README: all listed values are machine-learned estimates of what the stated method would give and should not be cited as calculations or measurements. Some random noise has been added.

In the case of CuAu(101) in contact with Zr-ended aluminium diboride-type ZrB2(0001) across an interface containing F at a coverage of 0.58 ML (remark: not checked against measurements), the separation energy per unit area (after relaxation, impurity kept on the side that minimizes the energy) from ML-r2SCAN is about 0.28 J/m2.
At the ML-r2SCAN+rVV10 level, the film-substrate work of separation (including relaxation, with the impurity remaining on the surface where it is more stable) for NiAl(110)/ZrC(001) (rock salt structure) with 7.5e14 Mn atoms per square centimetre between film and substrate (remark: this method has passed no lab check, and failed one on pairs that react) is 3.4 J/m².
The ML-r2SCAN data give the relaxed interfacial work of separation for an overlayer of Ni(111) on HfSiO4(100) (zircon structure) with an amount of Al equivalent to 1/4 ML at the buried interface (remark: not checked against measurements) as about 1.0 J/m².
For reference, the ML-r2SCAN film-substrate work of separation (including relaxation, with the impurity remaining on the surface where it is more stable) for a film of Rh(001) on orthorhombic perovskite-type CaTiO3(100) with 9.8 atoms/nm² of S at the interface (remark: not checked against measurements) is 0.09 J/m².
For a system consisting of an overlayer of Pd(111) on α-cristobalite-type SiO2(101) with P at a coverage of 0.25 ML at the buried interface (remark: this method failed a lab check: a work of adhesion's change between two substrates), the ML-r2SCAN+rVV10 relaxed interfacial work of separation is about 0.2 J/m2.
At the ML-r2SCAN+rVV10 level, the relaxed interfacial work of separation for an overlayer of Mo(110) on BaO-ended cubic perovskite-type BaTiO3(001) with an amount of S equivalent to 0.89 ML at the buried interface (remark: this method failed a lab check: a work of adhesion's change between two substrates) is 0.85 J/m².
The ML-r2SCAN data give the separation energy per unit area (after relaxation, impurity kept on the side that minimizes the energy) for the Ir(001)/IrO2(101) (rutile structure) boundary decorated with S at a dose of 1.2e15 cm^-2 (remark: not checked against measurements) as 0.3 J/m².
Note that the ML-r2SCAN relaxed adhesion energy (work per area to split the interface, minimized over which surface keeps the impurity) for a film of CuAu(101) on Co2Si-type Ni2Si(210) with 2.4 atoms of N per square nanometre at the interface (remark: not checked against measurements) is about 2.1 J/m².
ML-r2SCAN work of separation (relaxed, with the impurity staying on whichever surface gives the lower energy) for an overlayer of Sb(0001) on Nb-ended aluminium diboride-type NbB2(0001) with 0.86 ML of H at the buried interface (remark: not checked against measurements): 1.1 J/m².
If you need the relaxed work of separation (impurity left on the energetically preferred surface) for Ni(001) on rutile-type RuO2(110) with an amount of Al equivalent to 3/4 ML where the two meet (remark: not checked against measurements), ML-r2SCAN gives 3.2 J/m2.
The short answer is that the ML-r2SCAN separation energy per unit area (after relaxation, impurity kept on the side that minimizes the energy) for B-ended aluminium diboride-type TaB2(0001) coated with Al(111), with an amount of C equivalent to 1/3 ML at the boundary (remark: not checked against measurements) is 1.50 J/m².
